1. indium monoselenide (0001) [P6₃/mmc]/copper zinc germanium sulfide (110) [I4̄2m]: ML-r²SCAN+rVV10 with HSE06 band edges valence-band offset (film minus the substrate) 0.14 eV
2. PH₇ClF₃(001) (P1, no. 1): ML-r²SCAN+rVV10 ionization potential (IP) 7.36 eV
3. Sc on In2AsP(001): ML-r2SCAN interfacial energy γ -3.08 J/m²
4. amorphous 80.4SiO₂-8.7Al₂O₃-10.9SrO (mol%): ML-r²SCAN+rVV10 (remark: a learned potential made the glass) energy of formation -3.05 eV atom⁻¹
5. a-Sb₄₇Pb₅₃: ML-r²SCAN+rVV10 (remark: a learned potential made the glass) energy of formation 0.03 eV atom⁻¹
6. La₂PdAl₆Ge₄ (Amm2, no. 38): ML-r2SCAN bulk modulus 84 GPa
7. Al₂VBO₆ (Pnma, no. 62): ML-r²SCAN+U estimated bandgap 1.68 eV
8. a-Si₄₈N₄₀O₁₂ (mass density 2.346 g cm⁻³): ML-r²SCAN+rVV10 (remark: a learned potential made the glass) energy of formation -1.12 eV atom⁻¹